# Predictions of a model fitted to DFT

When titanium containing dissolved ruthenium at 650 kelvin is calculated with ML-DFT (r2SCAN), the ΔG_seg (bulk → GB) is -0.54 eV.
We ran ML-DFT (r2SCAN) on amorphous S93Y7 oxide (remark: a learned potential made the glass) and found that its formation energy is -2.09 eV/atom.